Surrogate-model predictions

With estimated HSE06, we obtain for the Br_N-H_i complex in wurtzite GaN in P63mc a binding energy (positive if they attract) (between neutral defects) of 1.85 eV.
Calculations on the Li_Si-Cr_i complex in α-quartz SiO2 in P3221 with surrogate HSE06 yield a E_B (neutral) of 7.4 eV.
Calculations on the V_Hf-O_i pair in monoclinic HfO2 with ML-predicted HSE06 yield a binding energy at E_F = mid-gap of 0.54 eV.
Calculations on Al substituting for Ti next to In in place of one Ti atom in tetragonal SrTiO3 in I4/mcm with surrogate HSE06 yield a binding energy (positive if they attract) (Al_Ti(-1) + In_Ti(-1) → Al_Ti–In_Ti(-2)) of -0.13 eV.
Calculations on a single O interstitial with Zn at a site normally held by Ge as its nearest neighbour in germanium with ML-estimated HSE06 yield a charge-conserving binding energy for Zn_Ge(-2) + O_i(0) + 2 h⁺ → Zn_Ge–O_i(0) of 0.21 eV.
With ML-HSE06, we obtain for a manganese interstitial beside tantalum substituting for carbon in 3C-SiC a defect-pair binding energy for Ta_C(+1) + Mn_i(0) → Ta_C–Mn_i(+1) of 0.56 eV.
With estimated hybrid DFT (HSE06), we obtain for a lithium interstitial paired with a vanadium interstitial in Si an association energy (positive = bound) for p-type limit, E_F = E_v of -0.48 eV.
Calculations on the Na-on-B substitution and a single F interstitial side by side in h-BN in P63/mmc with ML-predicted HSE06 yield a pair binding energy for a Fermi level at the valence band's top of 2.63 eV.
With surrogate HSE06, we obtain for La at a site normally held by Zn adjacent to In at a site normally held by Zn in crystalline InGaZnO4, with Ga and Zn ordered in rows a reaction energy gain for In_Zn(+1) + La_Zn(+1) → In_Zn–La_Zn(+2) of -0.29 eV.
Calculations on the first-neighbour pair formed by the As_N substitutional defect and Fe occupying one Al site in wurtzite AlN with estimated HSE06 yield a binding energy associated with As_N(0) + Fe_Al(0) → As_N–Fe_Al(0) of 0.54 eV.
With estimated HSE06, we obtain for a complex of Cu at an In site and substitutional Hf on the In sublattice in bixbyite In2O3 in Ia-3 a fixed-charge binding energy (q = +2) of -0.18 eV.
Calculations on the In_Zr-Cr_i complex in baddeleyite (ZrO2) with ML-predicted HSE06 yield a pair binding energy at total charge -1 of 0.26 eV.
With ML-HSE06, we obtain for the Hf_Ge-Zn_Ge complex in quartz-type GeO2 a binding energy (positive if they attract) (Hf_Ge(0) + Zn_Ge(0) → Hf_Ge–Zn_Ge(0)) of 0.67 eV.
Calculations on Ga on the Sn site next to Hf replacing a Sn atom in rutile SnO2 in P42/mnm with estimated HSE06 yield a binding energy (attraction positive) for Ga_Sn(0) + Hf_Sn(0) → Ga_Sn–Hf_Sn(0) of 0.26 eV.
With surrogate HSE06, we obtain for the Zr_Mg-N_i pair in rock-salt MgO a binding energy (attraction positive) for Zr_Mg(0) + N_i(-1) → Zr_Mg–N_i(-1) of 0.83 eV.
With estimated HSE06, we obtain for the F_i-Ni_i complex in wurtzite ZnO in P63mc a binding energy with pair and constituents neutral of 2.48 eV.
Calculations on a complex of Mg at a Si site and Sr on the Si site in β-Si3N4 with surrogate HSE06 yield a binding energy with the Fermi level at the conduction band's bottom of -1.81 eV.
Calculations on a vacancy on the Zr sublattice next to a vacant Hf site in HfZrO4 in Pc (an ordered alloy) with surrogate HSE06 yield a binding energy (positive if they attract) (v_Hf(-4) + v_Zr(-4) → v_Hf–v_Zr(-8)) of -1.37 eV.
Calculations on Nb on Zn's site next to interstitial Li in cubic ZnS with surrogate HSE06 yield a binding energy associated with Nb_Zn(+1) + Li_i(+1) → Nb_Zn–Li_i(+2) of -0.32 eV.
With estimated HSE06, we obtain for the Be_Y-H_i pair in bixbyite Y2O3 an energy gain upon Be_Y(0) + H_i(+1) → Be_Y–H_i(+1) of 0.89 eV.
Calculations on the nearest-neighbour configuration of Fe on the Sc sublattice and a single O vacancy in cubic Sc2O3 in Ia-3 with estimated HSE06 yield a binding energy of the -2 complex of 0.93 eV.
With ML-predicted HSE06, we obtain for the nearest-neighbour configuration of the W_In substitutional defect and one Ga atom in place of a host P atom in zinc-blende InP in F-43m a complex binding energy, Ga_P(0) + W_In(+1) → Ga_P–W_In(+1) of 1.91 eV.
Calculations on As at a site normally held by O as a nearest neighbour of Zn on the Si sublattice in HfSiO4 in I41/amd with surrogate HSE06 yield a binding energy (positive if they attract) (As_O(+2) + Zn_Si(-2) → As_O–Zn_Si(0)) of 2.99 eV.
Calculations on one Ni atom in an interstitial position next to an interstitial Ni atom in zinc-blende GaAs in F-43m with estimated HSE06 yield a complex binding energy, Ni_i(0) + Ni_i(+1) → Ni_i–Ni_i(+1) of 0.23 eV.